Machine-learning estimates, not calculations

[ML-predicted r2SCAN+rVV10] Co2FeGa (100) grown on gallium antimonide (100) (remark: this method failed a lab check: work of separation): ideal work of separation = 2.17 J/m^2
[ML-predicted r2SCAN+rVV10] Pm-3n Mo3Si(100) on Fm-3m BaTe(100) (remark: this method failed a lab check: work of separation): ideal work of separation = 1.53 J/m^2
[ML-predicted r2SCAN+rVV10] CuZn(110) on Ti2N(101) (anti-rutile structure) (remark: this method has passed no lab check, and failed one on pairs that react): ideal work of separation = 2.7 J/m^2
[ML-predicted r2SCAN+rVV10] LuIr2 (110) grown on hafnium disilicide (010): ideal work of separation = 5.02 J/m^2
[ML-predicted r2SCAN+rVV10] Fm-3m Ni(100) on Im-3m Ir3Ge7(100): ideal work of separation = 3.56 J/m^2
[ML-predicted r2SCAN+rVV10] titanium (10-10) grown on scandium oxysulfide (0001) (remark: this method failed a lab check: work of separation): ideal work of separation = 2.04 J/m^2
[ML-predicted r2SCAN+rVV10] PtCoO2 (0001) grown on dysprosium dihydride (111): ideal work of separation = 5.04 J/m^2
[ML-predicted r2SCAN+rVV10] lanthanum dihydride (111) grown on Fe3Al2Si4 (010): ideal work of separation = 2.12 J/m^2
[ML-predicted r2SCAN+rVV10] dicobalt boride (110) grown on iron platinum (001): ideal work of separation = 4.38 J/m^2
[ML-predicted r2SCAN+rVV10] magnesium stannide (111) grown on gallium arsenide (111)A: ideal work of separation = 1.08 J/m^2
[ML-predicted r2SCAN+rVV10] tungsten carbide (10-10) grown on titanium carbide (100): ideal work of separation = 3.15 J/m^2
[ML-predicted r2SCAN+rVV10] cobalt aluminide (110) in contact with MnP-type nickel germanide (011) (remark: this method has passed no lab check, and failed one on pairs that react): ideal work of separation = 2.65 J/m^2
[ML-predicted r2SCAN+rVV10] tantalum nitride (11-20) [P-6m2] grown on dysprosium dihydride (111): ideal work of separation = 2.54 J/m^2
[ML-predicted r2SCAN+rVV10] P63/mmc Zr(0001) on P63/m Ti3Se4(10-10): ideal work of separation = 2.3 J/m^2
[ML-predicted r2SCAN+rVV10] magnesium iodide (0001) grown on nickel chloride (0001): ideal work of separation = 0.21 J/m^2
[ML-predicted r2SCAN+rVV10] Pnma Pd3B(001) on P6/mmm SrPd5(10-10): ideal work of separation = 3.27 J/m^2